Estimated by a model fitted to DFT

Co2Si(101) (Pnma)/Li3P(10-10) (P63/mmc) interface by ML-r²SCAN+rVV10 (remark: this method failed a lab check: work of separation) -> ideal work of separation (W_sep) 1.8 J m-2
F-43m Li2AgSb(100) on Fm-3m NiO(100) by ML-r²SCAN+rVV10 -> ideal work of separation (W_sep) 1.1 J m-2
Pd(100) (Fm-3m)/MoP(10-11) (P-6m2) interface by ML-r²SCAN+rVV10 -> ideal work of separation (W_sep) 4 J m-2
PdAs2(111) (Pa-3)/Cs2O(0001) (R-3m) interface by ML-r²SCAN+rVV10 (remark: this method failed a lab check: work of separation) -> ideal work of separation (W_sep) 0.5 J m-2
Cmcm NiB(010) on Fm-3m Pt(110) by ML-r²SCAN+rVV10 -> ideal work of separation (W_sep) 4.2 J m-2
Ti(0001) (P63/mmc)/AlP(111)B (F-43m) interface by ML-r²SCAN+rVV10 (remark: this method failed a lab check: work of separation) -> ideal work of separation (W_sep) 3.7 J m-2
Ca3SnO(110) (Pm-3m)/PtS(101) (P42/mmc) interface by ML-r²SCAN+rVV10 -> ideal work of separation (W_sep) 1.7 J m-2
Ni3P(110) (I-4)/YPd3(100) (Pm-3m) interface by ML-r²SCAN+rVV10 -> ideal work of separation (W_sep) 3 J m-2
Fm-3m Co2MnGa(110) on F-43m GaP(110) by ML-r²SCAN+rVV10 (remark: this method failed a lab check: work of separation) -> ideal work of separation (W_sep) 2.2 J m-2
Im-3m W(100) on P21/c Ag2SiS3(001) by ML-r²SCAN+rVV10 (remark: this method failed a lab check: work of separation) -> ideal work of separation (W_sep) 2.4 J m-2
PbSe(100) (Fm-3m)/SiC(110) (F-43m) interface by ML-r²SCAN+rVV10 -> ideal work of separation (W_sep) 1.6 J m-2
V2GaC(0001) (P63/mmc)/CdP2(110) (Pna21) interface by ML-r²SCAN+rVV10 (remark: this method failed a lab check: work of separation) -> ideal work of separation (W_sep) 3.5 J m-2
NiSi(011) (Pnma)/HfO2(100) (Pca21) interface by ML-r²SCAN+rVV10 (remark: this method failed a lab check: work of separation) -> ideal work of separation (W_sep) 1.5 J m-2
Fm-3m PtSn2(110) on Fm-3m RbCl(110) by ML-r²SCAN+rVV10 (remark: this method failed a lab check: work of separation) -> ideal work of separation (W_sep) 0.4 J m-2
I4/m Nb5Se4(100) on P212121 ZnO2H2(101) by ML-r²SCAN+rVV10 (remark: this method failed a lab check: work of separation) -> ideal work of separation (W_sep) 0.9 J m-2
TaN(11-20) (P-6m2)/Ni(110) (Fm-3m) interface by ML-r²SCAN+rVV10 -> ideal work of separation (W_sep) 3.6 J m-2
NiSb2(010) (Pnnm)/MgTe(11-20) (P63mc) interface by ML-r²SCAN+rVV10 (remark: this method failed a lab check: work of separation) -> ideal work of separation (W_sep) 0.4 J m-2
BaS3(100) (P-421m)/InF3(11-20) (R-3c) interface by ML-r²SCAN+rVV10 -> ideal work of separation (W_sep) 1.2 J m-2
Pd3Te2(021) (Cmcm)/Gd2BiO2(001) (I4/mmm) interface by ML-r²SCAN+rVV10 -> ideal work of separation (W_sep) 2.5 J m-2
Cr(110) (Im-3m)/SiO2(001) (I-42d) interface by ML-r²SCAN+rVV10 (remark: this method failed a lab check: work of separation) -> ideal work of separation (W_sep) 2.6 J m-2
P4/nmm LaOF(100) on I-42d ZnGeAs2(101) by ML-r²SCAN+rVV10 -> ideal work of separation (W_sep) 0.8 J m-2
ScAl3(110) (Pm-3m)/Bi2Ru2O7(110) (Fd-3m) interface by ML-r²SCAN+rVV10 -> ideal work of separation (W_sep) 4.1 J m-2
FeCo(110) (Pm-3m)/RbF(100) (Fm-3m) interface by ML-r²SCAN+rVV10 (remark: this method failed a lab check: work of separation) -> ideal work of separation (W_sep) 0.3 J m-2
SiTe2(0001) (P-3m1)/LaVO4(010) (P21/c) interface by ML-r²SCAN+rVV10 (remark: this method failed a lab check: work of separation) -> ideal work of separation (W_sep) 0.2 J m-2